Properties predicted by machine learning for materials that may not exist (not calculations).

KNa$_{3}$Li$_{12}$Si$_{4}$O$_{16}$ in I4/m, No. 87 was studied in ML-DFT-r2SCAN, where its specific heat at constant volume at 298 K equals 1.11 J/(g K). Nb$_{4}$SiTe$_{4}$ in Pbam, No. 55 was studied in ML-r2SCAN+rVV10, where its specific heat at constant volume at 298 K equals 0.228 J/(g K). Within ML-DFT-r2SCAN, Zr$_{6}$Ir$_{23}$ in Fm$\bar{3}$m, No. 225 is found to have a specific heat at constant volume at 298 K of 0.142 J/(g K). Within ML-DFT-r2SCAN, PdSeCl$_{2}$F$_{2}$ in P$\bar{1}$, No. 2 is found to have a specific heat at constant volume at 298 K of 0.461 J/(g K).